Within ML-r2SCAN with HSE06 band edges, Si (111) with a La2Ni3 overlayer (remark: this method failed a lab check) is found to have an n-type Schottky barrier of 0.4 eV.
Si (100) with a BaSi6 overlayer, with segregated Te was studied in ML-r2SCAN with HSE06 band edges (remark: this method failed a lab check), where its n-type Schottky barrier equals 0.4 eV.
Within ML-r2SCAN with HSE06 band edges, Si (100) with a FeCo2Si overlayer, with segregated Pt (remark: this method failed a lab check) is found to have an n-type Schottky barrier of 0.7 eV.
InGaP2 (001) with a HfOs overlayer was studied in ML-r2SCAN with HSE06 band edges (remark: this method failed a lab check), where its n-type Schottky barrier equals 0.7 eV.
Within ML-r2SCAN with HSE06 band edges, 4H-SiC (0001) with a VCoSi overlayer (remark: this method failed a lab check) is found to have an n-type Schottky barrier of 1.2 eV.
Within ML-r2SCAN with HSE06 band edges, InGaP2 (001) with a ScCu2Ga overlayer (remark: this method failed a lab check) is found to have an n-type Schottky barrier of 0.5 eV.
AlN (0001) with a VRh3 overlayer was studied in ML-r2SCAN with HSE06 band edges (remark: this method failed a lab check), where its n-type Schottky barrier equals 3.3 eV.
Pb on N-terminated diamond(111) was studied in ML-r2SCAN with HSE06 band edges (remark: this method failed a lab check), where its n-type Schottky barrier equals 0.5 eV.
SiGe (100) with a Sc2Pt overlayer was studied in ML-r2SCAN with HSE06 band edges (remark: this method failed a lab check), where its n-type Schottky barrier equals 0.3 eV.
Within ML-r2SCAN with HSE06 band edges, AlGaN2 (000-1) with a Nb3Pt overlayer (remark: this method failed a lab check) is found to have an n-type Schottky barrier of 1.8 eV.
Si (100) with a TiH2 overlayer was studied in ML-r2SCAN with HSE06 band edges (remark: this method failed a lab check), where its n-type Schottky barrier equals 0.3 eV.
Within ML-r2SCAN with HSE06 band edges, ZnO (000-1) with a Fe3Si overlayer (remark: this method failed a lab check) is found to have an n-type Schottky barrier of -0.3 eV.
Within ML-r2SCAN with HSE06 band edges, Ni on AlGaN2(0001) (remark: this method failed a lab check) is found to have an n-type Schottky barrier of 2.4 eV.
Within ML-r2SCAN with HSE06 band edges, Hf on GaN(000-1) (remark: this method failed a lab check) is found to have an n-type Schottky barrier of 0.3 eV.
PdGa on Si(001) was studied in ML-r2SCAN with HSE06 band edges (remark: this method failed a lab check), where its n-type Schottky barrier equals 0.6 eV.
Ga2AsSb (001) with a WGe2 overlayer was studied in ML-r2SCAN with HSE06 band edges (remark: this method failed a lab check), where its n-type Schottky barrier equals 0.1 eV.